## triclinic ordered RbBa0.75Ca0.25BiCl6 in P-1
ML-HSE06 results
predicted energy band gap: 4.60 eV

## orthorhombic intermetallic VPd6Au5 in Immm
ML-HSE06 results
predicted energy band gap: 0.00 eV